* Pu3ScTiAlPt2 [C2]: ML-DFT (r2SCAN) estimated VBM–CBM gap 0.0 eV
* Lu6Se2S [P21/c, monoclinic], (1 0 0) slab: ML-DFT (r2SCAN) surface formation energy 1.0 J/m^2
* non-crystalline LaSiOxNy (La:Si = 64:36, O:N = 60:40): ML-DFT (r2SCAN) (remark: a learned potential made the glass) ΔEf -2.6 eV/atom
* orthorhombic PdSi(101) deposited on orthorhombic SnS(100): ML-r2SCAN+rVV10 with HSE06 band edges (remark: this method failed a lab check) barrier height ΦBn 0.5 eV
* V2MnSi3 [P-3, trigonal]: ML-DFT (r2SCAN) B0 175 GPa
* VIr on AlGaSb2(110): ML-r2SCAN with HSE06 band edges (remark: this method failed a lab check) barrier height ΦBn 0.4 eV
* YCu2/GaN(000-1): ML-r2SCAN with HSE06 band edges (remark: this method failed a lab check) barrier height ΦBn 0.7 eV
* I-43d Bi4Si3O12(110) on P2/c InNbO4(010): ML-r2SCAN+rVV10 with HSE06 band edges valence band offset Ev(film) − Ev(substrate) 0.5 eV
* W2P [Pnma, orthorhombic], (0 1 1) slab: ML-RPBE Ead of N using RPBE -1.2 eV
* Mg4NiO5 [C2/c, monoclinic]: ML-DFT (r2SCAN) electron effective mass m* 8 m₀
* Ag2Al [I4/mmm, tetragonal], (1 0 7) slab: ML-DFT (r2SCAN) work function φ 4.5 eV
* alpha-K2TaF7: ML-DFT (r2SCAN) (remark: without LO-TO splitting) highest phonon wavenumber at q = 0 (without LO–TO splitting) 645 cm⁻¹
* cubic ScAl3(111) deposited on perovskite YScO3(100): ML-r2SCAN+rVV10 with HSE06 band edges (remark: this method failed a lab check) barrier height ΦBn 2.1 eV
* amorphous Ga24As10S57Se9: an ML model of a learned potential dens. 3.2 g/cc
* non-crystalline S66Si14Te20: ML-r2SCAN with HSE06's shift (remark: a learned potential made the glass; this method failed a lab check) estimated band gap energy by the Tauc method 1.2 eV
* non-crystalline Ta0.48Al0.47Si0.05O2.005: ML-r2SCAN+rVV10 (remark: a learned potential made the glass) dens. 5.8 g/cc
* AlSnAsO4 [P1, triclinic]: ML-r2SCAN+rVV10 E_form -2.1 eV/atom
* LiDyO2 [Pnma]: ML-DFT (r2SCAN) hole mass 2.5 m₀
* Ba3Si4Te2S11 [P-3m1, trigonal]: ML-r2SCAN and r2SCAN+rVV10 high-frequency dielectric constant ε∞ 5.4
* B2O3 [P61, hexagonal]: ML-DFT (r2SCAN) estimated VBM–CBM gap 7.7 eV
* fcc Pt(100) deposited on orthorhombic SiSe2(110), fit 2: ML-r2SCAN+rVV10 with HSE06 band edges (remark: this method failed a lab check) barrier height ΦBn 0.9 eV
* Gd3In5 [Cmcm], neutral Gd vacancy, Gd-rich: ML-DFT (r2SCAN) E_form 2.3 eV
* RbSrPSe4 [P21/m, monoclinic]: ML-r2SCAN+rVV10 estimated VBM–CBM gap 1.9 eV
* ScB12 on SiGe(110): ML-r2SCAN with HSE06 band edges (remark: this method failed a lab check) barrier height ΦBn 0.6 eV
* Ce4BC2Br3 [P21/m, monoclinic]: ML-DFT (r2SCAN) E_form -1.2 eV/atom
* Zr4O11H6 [C2, monoclinic]: ML-DFT (r2SCAN) clamped-ion permittivity ε∞ computed with the r2SCAN functional 3.8
* CdSe/Hg0.1875Zn0.8125Se0.0625Te0.9375 interface, strained to InSb (110): ML-HSE06 + SOC (remark: this method failed a lab check) valence band offset Ev(first layer) − Ev(second layer) -0.7 eV
* Y2SbO5 [P1, triclinic]: ML-r2SCAN+rVV10 direction-averaged phonon thermal conductivity of the isotopically pure crystal at room temperature from the Boltzmann transport equation with r2SCAN 2.7 W m-1 K-1
* Al [P63/mmc, hexagonal], dilute V impurity: ML-DFT (r2SCAN) solution energy relative to the elemental solute -0.6 eV
* ordered In0.25Al0.75P [P-43m, cubic], Hf-on-Al substitution: an ML model of the study of a defect (r2SCAN, against HSE06's band edges, with one trapped carrier's self-interaction removed) (remark: further charges may be stable) defect formation enthalpy at mid-gap EF under the growth conditions most favourable to the defect 1.7 eV
* TaNi4Be [I4/mmm, tetragonal], (1 1 6) slab: ML-DFT (r2SCAN) work function φ 4.9 eV
* Ag15Ni2Ir15S32 [R-3m]: ML-r2SCANh E_form -0.4 eV/atom